Surrogate-model predictions

rhombohedral KNdTe2(10-11) on top of orthorhombic Sc2Te3(001); ML-predicted r2SCAN+rVV10; interfacial work of separation: 0.37 J/m²
Pnma TiSi(001) on P63/mmc LaSeF(10-12); ML-predicted r2SCAN+rVV10 (remark: this method failed a lab check: work of separation); interfacial work of separation: 1.15 J/m²
Fm-3m LiCl(100) on Fd-3m MgAl2O4(100); ML-predicted r2SCAN+rVV10; interfacial work of separation: 0.87 J/m²
monoclinic Sr2Ru3O10(10-1) on top of tetragonal CaHI(001); ML-predicted r2SCAN+rVV10 (remark: this method failed a lab check: work of separation); interfacial work of separation: 0.44 J/m²
cubic ScPt3(100) on top of cubic ThN(100); ML-predicted r2SCAN+rVV10; interfacial work of separation: 3.49 J/m²
trigonal Ta2C(0001) on top of cubic SrTl(110); ML-predicted r2SCAN+rVV10; interfacial work of separation: 2.43 J/m²
Cr(110)/Ti-ended Mn5Si3-structured Ti5Si3(10−11) interface; ML-predicted r2SCAN+rVV10 (remark: this method has passed no lab check, and failed one on pairs that react); interfacial work of separation: 3.65 J/m²
cubic Cs2PbCl6(100) on top of rhombohedral BaSnF6(10-10); ML-predicted r2SCAN+rVV10; interfacial work of separation: 0.35 J/m²